Estimates, from a fitted model

For each compound: ML-estimated band gap [eV]; ML-estimated enthalpy of formation ΔH_f [eV/atom]; ML-estimated Debye characteristic temperature [K]; ML-estimated tensile modulus [GPa]; ML-estimated bulk modulus B [GPa]
K2YAgO3 is 3.2, -2.10, 310, 68, 60
Sn₀.₈Co₀.₂O₂ is 3.0, -1.81, 520, 236, 203
AsO₁₁Rb₃Ta₂ is 4.1, -2.31, 290, 70, 56
Sr0.96Ba0.04AgSb is 0.76, -0.76, 230, 73, 45.4
In6BiTe10 is 0.79, -0.37, 160, 33.4, 25.2
Pb₂.₅₇Sn₀.₄₃O₄ (space group Pbam, orthorhombic) is 2.4, -1.25, 210, 68, 48.1
Al₀.₆₁Ga₁.₃₉O₃ is 5.6, -2.63, 640, 262, 194
Lu₁.₉₄Y₀.₀₆NiMnO₆ is 1.6, -2.81, 420, 214, 194
Cs₂SnCl₅.₈Br₀.₂ is 4.5, -1.79, 130, 13.5, 10.1
EuHfS₃ is 1.2, -2.09, 270, 95, 73
Hg₃As₀.₉₉N₀.₀₁Se₄I is 2.1, -0.23, 130, 32.1, 26.1
BiBr₉Cs₃Sb is 2.4, -1.32, 130, 18.5, 14.0
H₅NaO₄Se is 5.0, -1.05, 310, 28.3, 22.2
Cu₃NaSe₄Ti is 1.8, -0.76, 210, 44.1, 42.5
SrC0.12B5.88 is 1.4, -0.47, 820, 266, 166
Fe₀.₁₇ZrS₀.₁Se₁.₉ is 0.40, -1.44, 240, 69, 54